ML estimates.

CaMn2Ga5 (I4/mmm) | ML-r²SCAN | ρλ 22.2 ×10⁻¹⁶ Ω m²
tetragonal Ho-In-Bi compound Ho$_{2}$InBi (P4/mmm, no. 123) | ML-r²SCAN+rVV10 | ρλ 18.5 ×10⁻¹⁶ Ω m²
In2BiSbAu6 (Imm2) | ML-r²SCAN | ρλ 17.4 ×10⁻¹⁶ Ω m²
monoclinic CuNi$_{3}$S$_{3}$ (copper nickel sulfide) (P2/c, no. 13) | ML-r²SCAN | ρλ 25.2 ×10⁻¹⁶ Ω m²
tetragonal Hg-Pb compound HgPb$_{4}$ (I4/m, no. 87) | ML-r²SCAN | ρλ 10.9 ×10⁻¹⁶ Ω m²
orthorhombic Y$_{2}$RhSi (yttrium rhodium silicide) (Amm2, no. 38) | ML-r²SCAN | ρλ 21.2 ×10⁻¹⁶ Ω m²
trigonal Zr$_{6}$Mn$_{2}$CuTe$_{2}$Rh (P$\bar{3}$1m, no. 162) | ML-r²SCAN | ρλ 26.8 ×10⁻¹⁶ Ω m²
trigonal CdTe$_{2}$PdSe$_{2}$ (P3, no. 143) | ML-r²SCAN+rVV10 | ρλ 49.5 ×10⁻¹⁶ Ω m²
orthorhombic Y-Zn-In compound YZn$_{2}$In (Pmma, no. 51) | ML-r²SCAN | ρλ 20.6 ×10⁻¹⁶ Ω m²
LaFeC (Imma) | ML-r²SCAN | ρλ 63.6 ×10⁻¹⁶ Ω m²
tetragonal Li$_{5}$Si$_{4}$Ag$_{10}$Sn$_{2}$Bi$_{3}$ (I4/mmm, no. 139) | ML-r²SCAN | ρλ 20.3 ×10⁻¹⁶ Ω m²
CoTa2Zn8 (C2/m) | ML-r²SCAN | ρλ 22.8 ×10⁻¹⁶ Ω m²
cubic Rh-Zn-Sn compound Rh$_{4}$Zn$_{3}$Sn (Im$\bar{3}$m, no. 229) | ML-r²SCAN | ρλ 13.2 ×10⁻¹⁶ Ω m²
orthorhombic Ca$_{3}$Ga$_{2}$GeSn (Imm2, no. 44) | ML-r²SCAN | ρλ 37.0 ×10⁻¹⁶ Ω m²
MnNiRhZn (F-43m) | ML-r²SCAN | ρλ 15.2 ×10⁻¹⁶ Ω m²
orthorhombic CrZrSi (chromium zirconium silicide) (Fdd2, no. 43) | ML-r²SCAN | ρλ 28.7 ×10⁻¹⁶ Ω m²